Surrogate-model predictions for known or invented materials (not first-principles results)

Calculations on single-layer WS2 on a VN (100) electrode with ML-r2SCAN+rVV10 yield a unrelaxed work of separation of 0.57 J/m².

Calculations on single-layer MoS2 on a Zr (10-10) electrode with ML-r2SCAN+rVV10 yield a unrelaxed work of separation of 3.11 J/m².

Calculations on single-layer MoSSe (S side down) on a Pb (110) electrode with ML-r2SCAN+rVV10 yield a unrelaxed work of separation of 0.48 J/m².

With ML-r2SCAN+rVV10, we obtain for single-layer Sb2Te3 on a Ta2Se electrode a unrelaxed work of separation of 0.31 J/m².

Calculations on single-layer TiS3 on a Pt (100) electrode with ML-r2SCAN+rVV10 yield a unrelaxed work of separation of 2.16 J/m².

Calculations on single-layer phosphorene on a Ru (0001) electrode with ML-r2SCAN+rVV10 yield a unrelaxed work of separation of 3.80 J/m².

Calculations on monolayer GaTe on Re(10-10) with ML-r2SCAN+rVV10 yield a unrelaxed work of separation of 1.98 J/m².

With ML-r2SCAN+rVV10, we obtain for monolayer HfS2 on Os(10-10) a unrelaxed work of separation of 1.88 J/m².

Calculations on single-layer MoSi2N4 on an Ir (110) electrode with ML-r2SCAN+rVV10 yield a unrelaxed work of separation of 0.77 J/m².

Calculations on monolayer antimonene on CoSi2(111) with ML-r2SCAN+rVV10 yield a unrelaxed work of separation of 0.79 J/m².

Calculations on single-layer MoTe2 on an Ag (111) electrode with ML-r2SCAN+rVV10 yield a unrelaxed work of separation of 0.78 J/m².

With ML-r2SCAN+rVV10, we obtain for single-layer WSi2N4 on a TaC (100) electrode a unrelaxed work of separation of 0.44 J/m².

With ML-r2SCAN+rVV10, we obtain for single-layer WSi2N4 on a ZrTe2 electrode a unrelaxed work of separation of 0.27 J/m².

Calculations on monolayer phosphorene on Os(0001) with ML-r2SCAN+rVV10 yield a unrelaxed work of separation of 3.72 J/m².

With ML-r2SCAN+rVV10, we obtain for single-layer MoSi2N4 on a TaS2 electrode a unrelaxed work of separation of 0.32 J/m².

Calculations on single-layer PtTe2 on an Os (0001) electrode with ML-r2SCAN+rVV10 yield a unrelaxed work of separation of 1.83 J/m².